Machine-learning estimates, not calculations

Compound; Theory; Remark; Work of separation [J/m2]
Im-3m Ta(100) on I4/mmm In(110); ML-predicted r²SCAN+rVV10; -; 3
cubic PrCd(111)/cubic YMg(110); ML-predicted r²SCAN+rVV10; -; 1.8
cubic ThO2(110)/orthorhombic SiSe2(010); ML-predicted r²SCAN+rVV10; -; 0.4
cubic BaNbO3(100)/cubic NbFeSb(110); ML-predicted r²SCAN+rVV10; this method failed a lab check: work of separation; 2
cubic Rb2O(111)/orthorhombic Cs2Se3(110); ML-predicted r²SCAN+rVV10; -; 0.3
cubic NdHg(110)/cubic LuIr2(110); ML-predicted r²SCAN+rVV10; -; 3.1
tetragonal Cu2HgGeS4(110)/tetragonal HgCdTe2(100) [zincblende (110)]; ML-predicted r²SCAN+rVV10; -; 0.4
orthorhombic Y4C5(110)/cubic Si(111); ML-predicted r²SCAN+rVV10; this method failed a lab check: work of separation; 2.6
Pnna GeAsSe(001) on Cmcm CsCuO(100); ML-predicted r²SCAN+rVV10; -; 0.5
I4/m Zr5Te4(110) on Fm-3m Ir(110); ML-predicted r²SCAN+rVV10; -; 3
TaN(10-10) [P-6m2]/tetragonal LaOF(001); ML-predicted r²SCAN+rVV10; this method failed a lab check: work of separation; 1.1
P63/mmc Ti2InN(0001) on I4/m Ga2Te5(100); ML-predicted r²SCAN+rVV10; this method failed a lab check: work of separation; 2.7
interface between Pt3Sn(111) and Sr-terminated SrZrO3(010) (orthorhombic perovskite type); ML-predicted r²SCAN+rVV10; this method failed a lab check: a work of adhesion's change between two substrates; 1.2
cubic ZrN(100)/cubic Mo3Si(100); ML-predicted r²SCAN+rVV10; -; 2.7
P4/nmm Ta2Se(001) on Fm-3m CaSe(100); ML-predicted r²SCAN+rVV10; this method failed a lab check: work of separation; 0.4
I4/mmm VNi3(101) on Cmc21 Bi2SiO5(110); ML-predicted r²SCAN+rVV10; this method failed a lab check: work of separation; 2.8
cubic Ti3AlN(100)/tetragonal Zr2Ni(211); ML-predicted r²SCAN+rVV10; -; 3.4
tetragonal BaNb4O6(001)/cubic KZnF3(100); ML-predicted r²SCAN+rVV10; this method failed a lab check: work of separation; 2.1
cubic CsPbBr3(110)/cubic InP(110); ML-predicted r²SCAN+rVV10; -; 0.5
cubic GaN(111)A/hexagonal GaS(0001); ML-predicted r²SCAN+rVV10; -; 0.1
P-3m1 Pd3P2S8(0001) on P63/mmc GaS(0001); ML-predicted r²SCAN+rVV10; -; 0.1
hexagonal Ti2GaC(0001)/orthorhombic Cs2Se3(010); ML-predicted r²SCAN+rVV10; this method failed a lab check: work of separation; 1.9
hexagonal Ru(0001)/hexagonal Be(0001); ML-predicted r²SCAN+rVV10; -; 4.8
orthorhombic FeAl3Si2(001)/orthorhombic Pt2Ge3(100); ML-predicted r²SCAN+rVV10; -; 3.4
hexagonal SrPd5(10-10)/cubic YB6(110); ML-predicted r²SCAN+rVV10; -; 3.3
hexagonal Tm(10-11)/monoclinic CuAl(11-2); ML-predicted r²SCAN+rVV10; -; 3.1
cubic LiGa(111)/trigonal TiSe2(0001); ML-predicted r²SCAN+rVV10; -; 0.9
rhombohedral As(0001)/cubic NbN(100); ML-predicted r²SCAN+rVV10; -; 1.1
Pnnm OsSb2(010) on I4/mmm SnF4(001); ML-predicted r²SCAN+rVV10; -; 0.3
hexagonal Hf5Si3(0001)/cubic SrF2(111); ML-predicted r²SCAN+rVV10; this method failed a lab check: work of separation; 1
P-6m2 NbN(10-10) on Fddd TiSi2(010); ML-predicted r²SCAN+rVV10; -; 2.3
Ca(111) on Sr-ended SrHfO3(010) (orthorhombic perovskite structure); ML-predicted r²SCAN+rVV10; this method failed a lab check: a work of adhesion's change between two substrates; 1